Machine-learning estimates for known or invented materials (not simulated directly).

Compound; Symmetry; Case; Functional; Remark; Result
Er1 Ge1 Na1 O4; Pnma, #62; -; ML-DFT-r2SCAN; -; static εr 8.5
ThOSe(001) covered by tetragonal BaTiO3(110); -; -; ML-r2SCAN+rVV10 with HSE06 band edges; -; valence band offset ΔEv (positive if lower in ThOSe) -1.71 eV
Yb5O6; P21/c; (21-1) surface; ML-RPBE; -; CH3 adsorption energy (RPBE) 0.37 eV
Pb(111) on a Ca-ended orthorhombic perovskite-type CaTiO3(010) substrate; -; -; ML-r2SCAN+rVV10; this method failed a lab check; ideal work of separation 0.52 J/m²
Ag2CdIn2Sn; R3m; -; ML-r2SCAN+rVV10; -; formation energy from the elements 0.02 eV per atom
Mg2SnO3; Ibam; (010) surface; ML-r2SCAN+U; -; surface formation energy 0.47 J/m²
Ni3 O10 W4; P2_1/c, #14; (010) face; ML-RPBE; -; RPBE ΔE_ads(*N) -0.07 eV
Ca3 O5 Ti1; P4/nmm, #129; at 300 kelvin; ML-DFT-r2SCAN; -; lattice contribution to thermal conductivity in the isotopically pure limit 3.5 W/m-K
ordered CdSe0.8S0.2; R3m, #160; antisite S on the Cd sublattice (S_Cd); ML-r2SCAN with HSE06 band edges; further charges may be stable; (+/0) charge transition level above the VBM 0.37 eV
La2GeI2 bilayer (space group No. 166); -; -; ML-r2SCAN+rVV10; this method failed a lab check; W_sep 0.197 J/m²
Au9 Ca1 Cu2 Hf1 O22 Sc3; Pnnm, #58; -; ML-r2SCAN, without spin-orbit coupling, averaged at 300 K, over all directions; -; average effective mass of holes 4.6 m0
Sr; R-3m; dilute Ti solute; ML-r2SCAN+rVV10; -; E_sol relative to the pure solute element 1.37 eV